Compound, Functional, Interface energy [J/m2]
Ca on 3C-SiC(001), ML-r²SCAN, 1.11
YC2 on AlGaN2(000-1), ML-r²SCAN, 0.82
BeCu contact on c-BN(001), ML-r²SCAN, 3.00
NbPt2 contact on Ga2AsSb(001), ML-r²SCAN, 0.80
Sc3Si5 on Cd2SeTe(110), ML-r²SCAN, -0.04
Nb5Si3 contact on c-BN(110), ML-r²SCAN, 3.99
LaZn contact on GaAs(100), ML-r²SCAN, -1.90
Ir2Si contact on CdSe(000-1), ML-r²SCAN, 1.22
"BaSi6 on Si(110), with segregated Mo", ML-r²SCAN, 0.56
YB12 contact on Si(111), ML-r²SCAN, 1.40
Be5Au contact on Ge(100), ML-r²SCAN, 1.02
PdSn on CdZnTe2(110), ML-r²SCAN, 0.77
Pt3In contact on β-Ga2O3(100), ML-r²SCAN, 1.51
YB12 on 6H-SiC(000-1), ML-r²SCAN, 1.58
VAu2 on ZnO(0001), ML-r²SCAN, -0.05
MoNi4 contact on ZnS(001), ML-r²SCAN, 1.33
ErAs contact on Si(100), ML-r²SCAN, 1.26
Be contact on 4H-SiC(0001), ML-r²SCAN, 2.07
Re contact on BP(001), ML-r²SCAN, 1.77
MgEr contact on InGaP2(001), ML-r²SCAN, -2.05
AuIn2 contact on ZnTe(001), ML-r²SCAN, 0.53
Li contact on BeTe(110), ML-r²SCAN, -3.08
Co contact on AlGaAs2(001), ML-r²SCAN, 1.97
ScIr2 contact on Ge(100), ML-r²SCAN, 0.31
ZrGe2 on O-terminated diamond(001), ML-r²SCAN, -4.40
Ni3Sn4 contact on AlGaSb2(110), ML-r²SCAN, 0.69
α-FeSi2 on c-BN(001), ML-r²SCAN, 3.09
ZrC contact on diamond(100), ML-r²SCAN, 4.44
YIn contact on InAlAs2(110), ML-r²SCAN, -0.63
NiBi2 contact on InGaP2(001), ML-r²SCAN, 0.44
TiGe2 on GaP(001), ML-r²SCAN, 0.85
In contact on AlAs(001), ML-r²SCAN, 0.42